C$_{16}$H$_{57}$N$_{10}$Si$_{17}$ glass (density 1.831 g/cm³) was studied in ML-r²SCAN+rVV10 (remark: a learned potential made the glass), where its elastic modulus (E) equals 60 GPa.
Within ML-r²SCAN+rVV10, HfO$_{2}$–SrO glass (56 mol% HfO$_{2}$, 44 mol% SrO) (remark: a learned potential made the glass) is found to have an elastic modulus (E) of 90 GPa.
Within ML-DFT (r2SCAN), Co$_{54}$Ta$_{24}$Ba$_{22}$ glass (at.%) (remark: a learned potential made the glass; the modulus is about 15% above a fully relaxed glass's) is found to have an elastic modulus (E) of 46.0 GPa.
Within ML-r²SCAN+rVV10, Al$_{2}$O$_{3}$–Bi$_{2}$O$_{3}$–MgO glass (30.7 mol% Al$_{2}$O$_{3}$, 26.8 mol% Bi$_{2}$O$_{3}$, 42.5 mol% MgO) (remark: a learned potential made the glass) is found to have an elastic modulus (E) of 85 GPa.
Ge$_{6}$Sb$_{19}$P$_{7}$Se$_{68}$ glass (at.%) was studied in ML-r²SCAN+rVV10 (remark: a learned potential made the glass), where its elastic modulus (E) equals 17.1 GPa.
Within ML-r²SCAN+rVV10, ZnO–ZrO$_{2}$–In$_{2}$O$_{3}$–WO$_{3}$ glass (52.5 mol% ZnO, 20.8 mol% ZrO$_{2}$, 9.3 mol% In$_{2}$O$_{3}$, 17.5 mol% WO$_{3}$) (remark: a learned potential made the glass) is found to have an elastic modulus (E) of 90 GPa.
ZnO–WO$_{3}$–In$_{2}$O$_{3}$ glass (68.4 mol% ZnO, 26.3 mol% WO$_{3}$, 5.3 mol% In$_{2}$O$_{3}$) was studied in ML-r²SCAN+rVV10 (remark: a learned potential made the glass), where its elastic modulus (E) equals 69 GPa.
Lu$_{2}$O$_{3}$-Y$_{2}$O$_{3}$ glass (molar ratio 74:26) was studied in ML-r²SCAN+rVV10 (remark: a learned potential made the glass), where its elastic modulus (E) equals 116 GPa.
Ge$_{16}$Si$_{20}$Se$_{51}$S$_{13}$ glass (at.%) was studied in ML-r²SCAN+rVV10 (remark: a learned potential made the glass), where its elastic modulus (E) equals 15.7 GPa.
Within ML-r²SCAN+rVV10, In$_{2}$O$_{3}$-SnO$_{2}$-Ga$_{2}$O$_{3}$ glass (26.1 mol% SnO$_{2}$ and 7 mol% Ga$_{2}$O$_{3}$, balance In$_{2}$O$_{3}$) (remark: a learned potential made the glass) is found to have an elastic modulus (E) of 112 GPa.
Within ML-r²SCAN+rVV10, Mg$_{22}$Si$_{15}$C$_{32}$H$_{31}$ glass (at.%, density 2.396 g/cm³) (remark: a learned potential made the glass) is found to have an elastic modulus (E) of 155 GPa.
Al$_{2}$O$_{3}$–GeO$_{2}$–CaO glass (38.9 mol% Al$_{2}$O$_{3}$, 45.8 mol% GeO$_{2}$, 15.3 mol% CaO) was studied in ML-r²SCAN+rVV10 (remark: a learned potential made the glass), where its elastic modulus (E) equals 108 GPa.
Within ML-r²SCAN+rVV10, amorphous Sr69Y31 oxynitride with 49% N (remark: a learned potential made the glass) is found to have an elastic modulus (E) of 54 GPa.
Within ML-r²SCAN+rVV10, Al$_{0.79}$Y$_{0.21}$O$_{1.13}$N$_{0.25}$ glass (remark: a learned potential made the glass) is found to have an elastic modulus (E) of 147 GPa.
Y$_{2}$O$_{3}$–ZrO$_{2}$–Nb$_{2}$O$_{5}$ glass (45.2 mol% Y$_{2}$O$_{3}$, 41.3 mol% ZrO$_{2}$, 13.5 mol% Nb$_{2}$O$_{5}$) was studied in ML-r²SCAN+rVV10 (remark: a learned potential made the glass), where its elastic modulus (E) equals 118 GPa.
Within ML-r²SCAN+rVV10, Ge$_{84}$Sb$_{16}$ glass (at.%) (remark: a learned potential made the glass) is found to have an elastic modulus (E) of 65 GPa.